Cu1 F6 Pb2 [R3] by ML-r2SCAN+U shifted to the HSE06 gap => estimated absorption onset relative to the band gap 0.094 eV
F14 Hf1 Tc1 Tl6 [R3m] by ML-r2SCAN shifted to the HSE06 gap => estimated absorption onset relative to the band gap 0.677 eV
F8 Ga1 K5 [I-4] by ML-r2SCAN shifted to the HSE06 gap => estimated absorption onset relative to the band gap 0.222 eV
Ca2Mg2SnCO8 [I4/mmm] by ML-r2SCAN shifted to the HSE06 gap => estimated absorption onset relative to the band gap 0.597 eV
Ag2 As1 Au1 O4 [P21/m] by ML-r2SCAN+rVV10 shifted to the HSE06 gap => estimated absorption onset relative to the band gap 1.082 eV
Mg5TiCu4Sb2O14 [Cmmm] by ML-r2SCAN shifted to the HSE06 gap => estimated absorption onset relative to the band gap 0.425 eV
O8 Pd3 V2 [C2] by ML-r2SCAN shifted to the HSE06 gap => estimated absorption onset relative to the band gap 0.192 eV
H1 I1 Li2 [R-3m] by ML-r2SCAN+rVV10 shifted to the HSE06 gap => estimated absorption onset relative to the band gap 0.468 eV